| crystal | space group | theory | bulk modulus K [GPa] |
|---|---|---|---|
| triclinic Si14H16CuN8O10 | P-1, triclinic | ML-r²SCAN+rVV10 | 32 |
| monoclinic SrCaAg2As2 | C2/c, monoclinic | ML-r²SCAN | 56 |
| monoclinic Mg2Ti12SiBi3Pt6 | P2/m, monoclinic | ML-r²SCAN | 112 |
| triclinic C8H21NO3Se | P-1, triclinic | ML-r²SCAN+rVV10 | 13 |
| orthorhombic Ga3Ni9AsPt3 | Pmmn, orthorhombic | ML-r²SCAN | 207 |
| tetragonal Ti2IrLa | P4/mmm, tetragonal | ML-r²SCAN | 93 |
| hexagonal GeNbSe2 | P-6m2, hexagonal | ML-r²SCAN | 58 |
| Na2MnAs | Cmcm | ML-GGA-PBEsol | 32 |
| monoclinic RbBa3Ni8Ge8 | P2/c, monoclinic | ML-r²SCAN | 48 |
| orthorhombic Mn2GeSe4 | Pnma, orthorhombic | ML-r²SCAN+rVV10 | 53 |
| tetragonal Sc12Fe8Ir3Pd | P4mm, tetragonal | ML-r²SCAN | 100 |
| PtCuSi2 | P21/m | ML-r²SCAN | 159 |
| trigonal ordered CdTe0.5Se0.5 | P3m1, trigonal | ML-r²SCAN+rVV10 | 47 |
| SrTmZn3CoCu | P-6 | ML-r²SCAN | 64 |
| Ti15O16 | Im-3m | ML-r²SCAN | 220 |
| trigonal ScIrH3 | P-3m1, trigonal | ML-r²SCAN | 118 |